Estimated by a model fitted to DFT

Q: What does estimated hybrid DFT (HSE06) give for a complex of a P atom occupying a N lattice site and interstitial Fe in gallium nitride?
A: The binding energy (positive if they attract) (P_N(0) + Fe_i(+1) → P_N–Fe_i(+1)) is 0.22 eV.

Q: What does surrogate hybrid DFT (HSE06) give for a complex of an In atom occupying a Zr lattice site and a Ti atom occupying a Zr lattice site in m-zirconia?
A: The binding energy (positive if they attract) (Fermi level at the host's own trapped hole's level) is 0.02 eV.

Task: estimate the surrogate DFT (r2SCAN) result for diffusion of interstitial Mn in gallium antimonide (charge state +2).
Answer: migration barrier 0.57 eV

Q: What does ML-predicted hybrid DFT (HSE06) give for a complex of an As atom occupying a Si lattice site and a F atom occupying a Si lattice site in 4H-silicon carbide (remark: shallow levels aren't counted)?
A: The transition level above valence band (-1/-2) is 2.78 eV.

Task: estimate the estimated hybrid DFT (HSE06) result for Lu on Zn's site next to N on Te's site in ZnTe [F-43m].
Answer: binding energy (positive if they attract) (between neutral defects) 3.04 eV

Q: What does ML-estimated hybrid DFT (HSE06) give for S migration by the vacancy mechanism in InP [F-43m] (zinc-blende, on P's site, paired with a vacancy of P, charge -2)?
A: The migration barrier is 2.3 eV.

Task: estimate the estimated hybrid DFT (HSE06) result for a complex of a Cd atom occupying a Si lattice site and interstitial Li in alpha-quartz silica [P3221].
Answer: binding energy (positive if they attract) (Cd_Si(-2) + Li_i(+1) → Cd_Si–Li_i(-1)) 2.74 eV

Q: What does surrogate hybrid DFT (HSE06) give for a complex of a Fe atom occupying a Hf lattice site and interstitial Mn in hafnium oxide [Pca21]?
A: The binding energy (positive if they attract) (Fe_Hf(-1) + Mn_i(+4) → Fe_Hf–Mn_i(+3)) is 1.48 eV.